Learned estimates of DFT results.

Crystal & Method & Remark & Work of separation [J/m²] \\
\hline
Sn(100) on SiC(11−20) (4H structure) & ML-r2SCAN+rVV10 & this method failed a lab check & 1.58 \\
Cu(001) on Ga2O3(010) (β-gallia structure) & ML-r2SCAN+rVV10 & this method failed a lab check & 1.84 \\
Ta(110)/OsB$_{2}$(110) interface & ML-r2SCAN+rVV10 & this method failed a lab check & 5.23 \\
Pb(001) on HfN(001) (rock salt structure) & ML-r2SCAN+rVV10 & this method failed a lab check & 1.39 \\
RuAl(110) on SiO2(0001) (quartz structure) & ML-r2SCAN+rVV10 & this method failed a lab check & 0.31 \\
K(110)/MoN(10−11) interface & ML-r2SCAN+rVV10 & this method failed a lab check & 1.08 \\
NiAl(110) on IrO2(110) (rutile structure) & ML-r2SCAN+rVV10 & this method failed a lab check & 2.91 \\
Bi(0001)/CaF$_{2}$(111) interface & ML-r2SCAN+rVV10 & this method failed a lab check & 0.20 \\
Sn(100)/B-terminated YB$_{2}$(0001) interface & ML-r2SCAN+rVV10 & this method failed a lab check & 2.44 \\
Sb(0001)/Ti-terminated Ti$_{2}$AlC(0001) interface & ML-r2SCAN+rVV10 & this method failed a lab check & 2.18 \\
CoAl(110)/ZrC(110) interface & ML-r2SCAN+rVV10 & this method failed a lab check & 3.83 \\
Sn(100)/zinc blende-structured SiC(110) interface & ML-r2SCAN+rVV10 & this method failed a lab check & 1.77 \\
Pt$_{3}$Sn(111)/V-terminated V$_{2}$AlC(0001) interface & ML-r2SCAN+rVV10 & this method failed a lab check & 4.97 \\
Rh(111)/RuB$_{2}$(210) interface & ML-r2SCAN+rVV10 & this method failed a lab check & 4.17 \\
Ni(111)/C54-structured TiSi$_{2}$(001) interface & ML-r2SCAN+rVV10 & this method failed a lab check & 4.45 \\
CuZn(110) on B-ended MgB2(0001) (aluminium diboride structure) & ML-r2SCAN+rVV10 & this method failed a lab check & 3.67 \\